At the ML-r²SCAN level, Ba3InSb3 (P21/c, monoclinic) shows a valence-band hole effective mass of 0.68 m_e.

According to ML-r²SCAN, Ca4Nb2O18Ra4WZr (P21, monoclinic) has a valence-band hole effective mass of 5.7 m_e.

According to ML-r²SCAN+rVV10, MgPuBr6 (P-31m) has a valence-band hole effective mass of 2.88 m_e.

According to ML-r²SCAN, AlO6SrTiY (R3, rhombohedral) has a valence-band hole effective mass of 2.33 m_e.

According to ML-r²SCAN+U+rVV10, CuI6U (C2/m, monoclinic) has a valence-band hole effective mass of 2.03 m_e.

According to ML-r²SCAN, CaCdF6Mg (P-31c, trigonal) has a valence-band hole effective mass of 8.8 m_e.

At the ML model of a calculation of effective masses (r²SCAN on HSE06's structure, without spin-orbit coupling) level, Al2Au2BLaSe9 (P-3m1, trigonal) shows an average hole effective mass of 1.11 m_e.

According to ML-r²SCAN, Ba9Ca17MgO27 (P3m1) has a valence-band hole effective mass of 2.38 m_e.

At the ML-HSE06 with spin-orbit coupling where it matters, averaged at 300 K, over all directions level, Ca2C3S4N (Pnnm) shows an avg. m_h* at the HSE06 level of 1.87 m_e.

At the ML-r²SCAN level, K4Ca3O5 (C2/c) shows a valence-band hole effective mass of 8.8 m_e.

At the ML-r²SCAN+rVV10, averaged at 300 K level, CeAsO4 (P21/c) shows an average hole effective mass of 48 m_e.

According to ML-r²SCAN, Ce3N3P (R-3, rhombohedral) has a valence-band hole effective mass of 3.6 m_e.

According to ML-r²SCAN, C4F2O4Zn (C2/c, monoclinic) has a valence-band hole effective mass of 6.9 m_e.

According to ML-r²SCAN, Hg2MoO6Zn (Pca21, orthorhombic) has a valence-band hole effective mass of 2.87 m_e.

According to ML-r²SCAN, KMoNa2O5Rb (P-1, triclinic) has a valence-band hole effective mass of 14.1 m_e.

At the ML-r²SCAN+rVV10 level, AtBr19Ca3La3MgTl3 (P1, triclinic) shows a valence-band hole effective mass of 5.0 m_e.

At the ML-r²SCAN+rVV10 level, As3Sb2Se9 (P21/c, monoclinic) shows a valence-band hole effective mass of 1.56 m_e.

According to ML-r²SCAN+rVV10, Na2MnCl6 (R-3) has a valence-band hole effective mass of 3.19 m_e.

According to ML-r²SCAN, B2InO6Sc (R-3, rhombohedral) has a valence-band hole effective mass of 2.12 m_e.

At the ML-r²SCAN level, Ca3Ga2O18Si6 (P6/mcc, hexagonal) shows a valence-band hole effective mass of 3.8 m_e.

According to ML-r²SCAN+rVV10, C4H6Br4N2Po (P1, triclinic) has a valence-band hole effective mass of 2.51 m_e.

According to ML-r²SCAN, averaged at 300 K, over all directions, Ga3O6Y (C2/c, monoclinic) has an average hole effective mass of 3.3 m_e.

At the ML-HSE06 with spin–orbit coupling level, Cu2HgTeS4 (I-42m) shows a valence-band hole effective mass of 0.79 m_e.

According to ML-r²SCAN+rVV10, (NH3OH)C3H2O2N9 (P1, triclinic) has a valence-band hole effective mass of 8.3 m_e.

According to ML-r²SCAN, Cs2NaLuH6 (C2/c) has a valence-band hole effective mass of 2.31 m_e.

According to ML-r²SCAN, Lu2S5Sn (Pmmn, orthorhombic) has a valence-band hole effective mass of 0.92 m_e.

At the ML-r²SCAN level, C12H10BiBr3N2 (P21, monoclinic) shows a valence-band hole effective mass of 3.07 m_e.

At the ML-HSE06 with spin-orbit coupling where it matters, averaged at 300 K level, ordered Fr2Cs0.5Na0.5AcCl6 (Fm-3m, cubic) (carriers: both) shows an avg. m_h* at the HSE06 level of 3.23 m_e.

According to ML-r²SCAN, YCr4Au3O12 (Im-3) has a valence-band hole effective mass of 4.2 m_e.

According to ML-r²SCAN+rVV10, As3Cl24Na8SbTl4 (P21, monoclinic) has a valence-band hole effective mass of 2.44 m_e.

According to ML-r²SCAN+rVV10, B10H7OS (P-1, triclinic) has a valence-band hole effective mass of 7.0 m_e.

According to ML-r²SCAN+rVV10, Cl24Cu5K3Pb4 (Cc, monoclinic) has a valence-band hole effective mass of 8.7 m_e.